Estimated by a model fitted to DFT

{"compound": "anatase (titanium(IV) oxide)", "system": "(Mo(Ti) + Mn(i)) complex", "method": "ML-predicted HSE06", "binding energy (positive if they attract) (between neutral defects) [eV]": 0.32}
{"compound": "α-tin(II) oxide", "space_group": "P4/nmm", "system": "(Na(Sn) + P(O)) complex", "method": "surrogate HSE06", "remark": "shallow levels aren't counted", "transition level above valence band (+1/0) [eV]": 0.3}
{"compound": "SiC", "space_group": "P63mc", "system": "Ni migration by the interstitial mechanism, 4H, charge +2", "method": "ML-estimated r2SCAN", "migration barrier [eV]": 2.38}
{"compound": "HfZrO4", "space_group": "Pc", "system": "Si on Hf's site next to interstitial O, an ordered alloy", "method": "estimated HSE06", "binding energy (positive if they attract) (between neutral defects) [eV]": 0.92}
{"compound": "zinc-blende indium monophosphide", "system": "(H(i) + Li(i)) complex", "method": "ML-estimated HSE06", "binding energy (positive if they attract) (H_i(+1) + Li_i(+1) → H_i–Li_i(+2)) [eV]": -0.23}
{"compound": "α-quartz silicon(IV) oxide", "system": "(Al(Si) + Li(i)) complex", "method": "ML-predicted HSE06", "binding energy (positive if they attract) (Al_Si(-1) + Li_i(-1) → Al_Si–Li_i(-2)) [eV]": -0.27}
{"compound": "CaF2", "space_group": "Fm-3m", "system": "Zr on Ca's site next to interstitial Cu", "method": "ML-predicted HSE06", "remark": "shallow levels aren't counted", "transition level above valence band (+1/0) [eV]": 7.68}
{"compound": "wurtzite AlN", "space_group": "P63mc", "system": "Zn on Al's site next to interstitial vanadium (V, which isn't a vacancy)", "method": "ML-predicted HSE06", "binding energy (positive if they attract) (Zn_Al(-1) + vanadium_i(+2) → Zn_Al–vanadium_i(+1)) [eV]": 1.57}
{"compound": "m-hafnium(IV) oxide", "system": "(P(Hf) + Li(i)) complex", "method": "ML-predicted HSE06", "remark": "shallow levels aren't counted", "transition level above valence band (+2/0) [eV]": 3.81}
{"compound": "m-zirconium(IV) oxide", "system": "complex of an interstitial chlorine atom and an interstitial vanadium atom", "method": "ML-HSE06", "remark": "shallow levels aren't counted", "transition level above valence band (0/-1) [eV]": 4.29}
{"compound": "alpha-aluminum(III) oxide", "space_group": "R-3c", "system": "(Mn(Al) + Si(Al)) complex", "method": "estimated HSE06", "binding energy (positive if they attract) (Mn_Al(0) + Si_Al(+1) → Mn_Al–Si_Al(+1)) [eV]": 0.18}
{"compound": "α-quartz germanium(IV) oxide", "space_group": "P3121", "system": "(Fe(Ge) + P(Ge)) complex", "method": "surrogate HSE06", "binding energy (positive if they attract) (Fe_Ge(+1) + P_Ge(+1) → Fe_Ge–P_Ge(+2)) [eV]": -0.27}
{"compound": "yttrium oxide fluoride (YOF)", "space_group": "R-3m", "system": "vacancy-mediated titanium diffusion on the yttrium sublattice, rhombohedral, doubly negative", "method": "estimated HSE06", "migration barrier [eV]": 3.06}
{"compound": "sinoite (disilicon dinitride oxide)", "system": "(Na(Si) + H(i)) complex", "method": "ML-estimated HSE06", "binding energy (positive if they attract) (Na_Si(0) + H_i(+1) → Na_Si–H_i(+1)) [eV]": 1.73}
{"compound": "platinum (Pt)", "space_group": "Fm-3m", "system": "vacancy-mediated antimony diffusion on the platinum sublattice, fcc", "method": "surrogate r2SCAN", "migration barrier [eV]": 1.37}
{"compound": "rutile tin(IV) oxide", "system": "(Nb(Sn) + Si(O)) complex", "method": "estimated HSE06", "remark": "shallow levels aren't counted", "transition level below conduction band (+5/+3) [eV]": 1.6}
{"compound": "zinc-blende CdTe", "space_group": "F-43m", "system": "As on Cd's site next to La on Cd's site", "method": "ML-HSE06", "binding energy (positive if they attract) (between neutral defects) [eV]": 0.96}
{"compound": "boron monoarsenide (BAs)", "space_group": "F-43m", "system": "vacancy-mediated calcium diffusion on the boron sublattice, zinc-blende, doubly positive", "method": "ML-r2SCAN", "migration barrier [eV]": 3.64}
{"compound": "wurtzite beryllium monoxide", "space_group": "P63mc", "system": "(La(Be) + H(i)) complex", "method": "surrogate HSE06", "remark": "shallow levels aren't counted", "transition level below conduction band (+2/0) [eV]": 4.98}
{"compound": "zinc-blende gallium monoarsenide", "space_group": "F-43m", "system": "(Si(Ga) + Ti(Ga)) complex", "method": "ML-HSE06", "binding energy (positive if they attract) (Si_Ga(+1) + Ti_Ga(+1) → Si_Ga–Ti_Ga(+2)) [eV]": -0.28}
{"compound": "rhombohedral perovskite lanthanum aluminium oxide", "system": "(C(O) + V(La)) complex", "method": "ML-HSE06", "binding energy (positive if they attract) (between neutral defects) [eV]": 8.65}
{"compound": "hexagonal boron nitride", "system": "(Mo(B) + Sn(B)) complex", "method": "ML-HSE06", "remark": "shallow levels aren't counted", "transition level above valence band (+3/+2) [eV]": 0.28}
{"compound": "indium gallium zinc oxide (InGaZnO4)", "space_group": "P2/m", "system": "(P(Ga) + Sc(Ga)) complex, an ordered alloy", "method": "estimated HSE06", "binding energy (positive if they attract) (P_Ga(+2) + Sc_Ga(0) → P_Ga–Sc_Ga(+2)) [eV]": 0.18}
{"compound": "GaP", "space_group": "F-43m", "system": "Si migration by the interstitial mechanism, zinc-blende, charge 0", "method": "ML-predicted HSE06", "migration barrier [eV]": 0.78}